Estimates, from a fitted model

Columns: ML-estimated Debye temperature [K]; ML-estimated Young's modulus [GPa]; ML-estimated incompressibility [GPa]; ML-estimated melting point T_m [kelvin]; ML-estimated thermal conductivity [W/(m K)]
DyAsPd2: 216 92 118 1600 7.9
Sr4CrB2O10: 392 86 75 1600 1.9
LuNi0.68Al2.504In0.626: 351 145 96 1400 31
LaB2Pt2O: 328 189 192 1900 15
Ca0.1Sr0.9Pd3Mg: 257 97 91 1400 47
Cd0.96Mn0.04GeAs2: 244 74 70 940 4.3
As3I2: 155 28.1 21.8 610 1.0
Li3VNiHO5Cl: 435 72 54 1100 2.2
CaPt4B4: 285 152 200 1700 19
Mo6Pd5: 395 271 240 1800 35
CsFe2Te2: 160 36.8 24.7 1200 1.0
Ho2Cd9In4: 202 74 62 960 29
YMg2Pd9: 291 141 140 1600 40
CeReSi: 223 115 88 1900 4.5
Cu1.11Mn0.864Rh0.036As0.99: 255 81 82 1200 4.2
PrSrNiO4: 402 160 135 1800 3.1
pyrochlore La2Ir2O7: 402 185 183 1900 3.3
Mn6MgGe: 388 153 86 1400 5.6
Al13Y: 446 106 78 1000 55
Pd0.87Te2Au0.13: 207 72 62 990 15
In2(MnSi)3: 365 140 89 1200 6.8
BaAg2SnO2Se2: 191 52 45.3 1200 0.69
Pd0.1Pt0.9: 243 176 280 1900 62
Sc2AlPb (F-43m, no. 216): 281 100 70 1600 15
ScPd6Si6 (P6/mmm, no. 191): 378 182 163 1500 14
Nb3Mn: 348 171 196 2000 27
BAuSe: 197 69 47.6 1000 5.4
Co5V3: 428 218 204 1500 15
PdPPt: 206 89 189 1300 13
TiAsN: 549 256 180 1600 10
SnH7Zr3SeNO: 345 84 53 1100 2.2
K0.95Ni1.86Se1.97S0.03: 207 45.8 38.1 1200 2.6